Machine-learning estimates, not calculations

Task: estimate the ML-predicted HSE06 result for the 1NN complex of Be occupying one Hf site with the Ta_Hf substitutional defect in baddeleyite-type HfO2.
Answer: defect-pair binding energy for Be_Hf(+1) + Ta_Hf(+1) → Be_Hf–Ta_Hf(+2) 0.11 eV